Approximate values from a learned model for possibly hypothetical materials (not simulated directly).

amorphous 55La$_2$O$_3$-29.5HfO$_2$-15.5SiO$_2$ (mol%) by ML-r²SCAN+rVV10 (remark: a learned potential made the glass) → energy of formation -3.68 eV atom⁻¹
amorphous La46Si43B11 oxide by ML-r²SCAN+rVV10 (remark: a learned potential made the glass) → energy of formation -3.36 eV atom⁻¹
amorphous Hf76In24 oxide by ML-r²SCAN+rVV10 (remark: a learned potential made the glass) → energy of formation -3.30 eV atom⁻¹
amorphous Si79B21 oxynitride with 31% N by ML-r²SCAN+rVV10 (remark: a learned potential made the glass) → energy of formation -2.21 eV atom⁻¹
amorphous Sc68Y26Cu6 oxide by ML-r²SCAN+rVV10 (remark: a learned potential made the glass) → energy of formation -3.69 eV atom⁻¹
a-O$_{94}$B$_4$N$_2$ (3.233 g/cc) by ML-r²SCAN+rVV10 (remark: a learned potential made the glass) → energy of formation -0.26 eV atom⁻¹
amorphous 64SiO$_2$-24BaO-12ZrO$_2$ (mol%) by ML-r²SCAN+rVV10 (remark: a learned potential made the glass) → energy of formation -3.17 eV atom⁻¹
amorphous Ni$_{55}$Co$_{24}$B$_{21}$ alloy by ML-r²SCAN (remark: a learned potential made the glass) → energy of formation -0.02 eV atom⁻¹
a-Ta$_{0.72}$Sr$_{0.28}$O$_{1.29}$N$_{0.527}$ by ML-r²SCAN+rVV10 (remark: a learned potential made the glass) → energy of formation -2.61 eV atom⁻¹
amorphous 54.1Al$_2$O$_3$-18.3La$_2$O$_3$-11Y$_2$O$_3$-16.5HfO$_2$ (mol%) by ML-r²SCAN+rVV10 (remark: a learned potential made the glass) → energy of formation -3.48 eV atom⁻¹
a-B$_{49}$Fe$_{51}$ (2.099 g/cc) by ML-r²SCAN+rVV10 (remark: a learned potential made the glass) → energy of formation 0.13 eV atom⁻¹
amorphous Si70As30 oxide by ML-r²SCAN+rVV10 (remark: a learned potential made the glass) → energy of formation -2.55 eV atom⁻¹
amorphous O72Si13B15 at 3.176 g/cm³ by ML-r²SCAN+rVV10 (remark: a learned potential made the glass) → energy of formation -1.63 eV atom⁻¹
a-O$_{38}$B$_{30}$Ta$_{32}$ (2.711 g/cc) by ML-r²SCAN+rVV10 (remark: a learned potential made the glass) → energy of formation -1.28 eV atom⁻¹
a-Si$_{52}$B$_{38}$N$_{10}$ (2.044 g/cc) by ML-r²SCAN+rVV10 (remark: a learned potential made the glass) → energy of formation 0.17 eV atom⁻¹
a-Al$_{0.54}$Y$_{0.3}$Si$_{0.16}$O$_{0.632}$N$_{0.632}$ by ML-r²SCAN+rVV10 (remark: a learned potential made the glass) → energy of formation -2.38 eV atom⁻¹
amorphous 67.5In$_2$O$_3$-22.2SiO$_2$-3.4Ga$_2$O$_3$-6.8HfO$_2$ (mol%) by ML-r²SCAN+rVV10 (remark: a learned potential made the glass) → energy of formation -2.06 eV atom⁻¹
amorphous 55B$_2$O$_3$-45Ga$_2$O$_3$ (mol%) by ML-r²SCAN+rVV10 (remark: a learned potential made the glass) → energy of formation -2.26 eV atom⁻¹
a-Sb$_{67}$Se$_{33}$ by ML-r²SCAN+rVV10 (remark: a learned potential made the glass) → energy of formation -0.02 eV atom⁻¹
a-Ge$_{52}$Sb$_{22}$Te$_{26}$ by ML-r²SCAN+rVV10 (remark: a learned potential made the glass) → energy of formation 0.12 eV atom⁻¹
amorphous Ag42In14Se44 by ML-r²SCAN+rVV10 (remark: a learned potential made the glass) → energy of formation -0.25 eV atom⁻¹
amorphous Fe$_{40}$B$_{26}$Nb$_{34}$ alloy by ML-r²SCAN (remark: a learned potential made the glass) → energy of formation -0.07 eV atom⁻¹
a-Ge$_{52}$Sb$_{29}$Te$_{19}$ by ML-r²SCAN+rVV10 (remark: a learned potential made the glass) → energy of formation 0.13 eV atom⁻¹
amorphous Ni$_{81}$B$_{11}$Zr$_8$ alloy by ML-r²SCAN (remark: a learned potential made the glass) → energy of formation -0.11 eV atom⁻¹